Rough figures, taken from calculations and perturbed at random

1. 4H-SiC, Sc on the Si sublattice and a single C interstitial on neighbouring sites: approximate HSE06 pair binding energy for a Fermi level at mid-gap 0.87 eV